Rough figures, taken from calculations and perturbed at random.

Going by approximate HSE06, the metastable transition level above valence band (-2/-3) for the complex formed by calcium at the hafnium position and aluminum at the hafnium position in monoclinic HfO2 (P2_1/c, monoclinic) should be about 1.9 eV.
The metastable transition level above valence band (-3/-4) obtained with approximate HSE06 for the complex formed by silicon at the aluminum position and hafnium at the aluminum position in alpha-Al2O3 (remark: Hf_Al–Si_Al(-4) can rearrange into a lower defect; some electrons of Hf_Al–Si_Al(-4) may be the host's own) is about 8.02 eV.
For a system consisting of Ca on Zr's site next to Mg on Zr's site in monoclinic ZrO2 (P21/c), the approximate HSE06 metastable transition level above valence band (-3/-4) is 2.03 eV.
The approximate r²SCAN number for the metastable transition level above valence band (0/-1) of the complex formed by silicon at the hafnium position and nitrogen at the oxygen position in m-HfO2 is about 1.27 eV.
Property: metastable transition level above valence band (+1/0); system: Hf on Si's site next to O on N's site in beta-Si3N4 (P63/m); approximate HSE06 value: about 3.46 eV.
Within the approximate r²SCAN approximation, the metastable transition level above valence band (+2/+1) for the complex formed by an interstitial chlorine atom and substitutional antimony in Si (remark: Sb_Si–Cl_i(+2) is lower with its parts further apart) takes the value about 0.39 eV.
We report the approximate PBE0 metastable transition level above valence band (-1/-2) for magnesium at the hafnium position in ferroelectric orthorhombic HfO2 as about 2.00 eV.
